# Surrogate-model predictions

Ge0.41Sb0.22Te0.37 glass / ML-r2SCAN+rVV10 (remark: a learned potential made the glass) / average CN 3.1
Mo0.59W0.25Si0.12B0.04 glass / ML-DFT (r2SCAN) (remark: a learned potential made the glass) / average CN 12.6
Fe0.54Si0.25B0.21 glass / ML-DFT (r2SCAN) (remark: a learned potential made the glass) / average CN 11.4
amorphous Hf35Ge32Se33 / ML-r2SCAN+rVV10 (remark: a learned potential made the glass) / average CN 6.4
La0.62B0.09S0.29 glass / ML-DFT (r2SCAN) (remark: a learned potential made the glass) / average CN 9.6
amorphous Al67N29Ni4 / ML-DFT (r2SCAN) (remark: a learned potential made the glass) / average CN 8.9
Fe0.71La0.1P0.19 glass / ML-DFT (r2SCAN) (remark: a learned potential made the glass) / average CN 11.7
CH glass (atomic ratio C:H = 80:20, 2.467 g/cm3) / ML-r2SCAN+rVV10 (remark: a learned potential made the glass; the potential biases the coordination) / average CN 3.4
amorphous La13Se72S15 / ML-r2SCAN+rVV10 (remark: a learned potential made the glass) / average CN 2.8
Ca0.48Fe0.44B0.08 glass / ML-DFT (r2SCAN) (remark: a learned potential made the glass) / average CN 11.5
In0.35Ge0.2Se0.45 glass / ML-r2SCAN+rVV10 (remark: a learned potential made the glass) / average CN 3.6
W0.77Zr0.14Ni0.09 glass / ML-DFT (r2SCAN) (remark: a learned potential made the glass) / average CN 12.7
Ta0.41Fe0.4Zr0.07Si0.12 glass / ML-DFT (r2SCAN) (remark: a learned potential made the glass) / average CN 12.4
Ni0.17B0.07C0.76 glass (2.153 g/cm3) / ML-r2SCAN+rVV10 (remark: a learned potential made the glass; the potential biases the coordination) / average CN 3.7
Sb0.32Se0.34S0.34 glass / ML-r2SCAN+rVV10 (remark: a learned potential made the glass) / average CN 2.5
Ge0.29As0.24Sb0.05Se0.42 glass / ML-r2SCAN+rVV10 (remark: a learned potential made the glass) / average CN 2.9